| compound | symmetry | case | method | result |
|---|---|---|---|---|
| Ca2Hf8HgO19 | R-3 | - | ML-DFT-r2SCAN | hole mass 4.2 m_e |
| Ba3 F5 Li1 Se1 | P4/nmm, No. 129 | - | ML-DFT-r2SCAN | predicted band gap 3.38 eV |
| Na2IrAg | P21/m | (001) surface | ML-DFT-PBEsol | work function 2.29 eV |
| Re (0001)/Hf-terminated SrHfO3 (010) (orthorhombic perovskite structure) | - | - | ML-r2SCAN+rVV10 with HSE06 band edges | electron barrier 2.38 eV |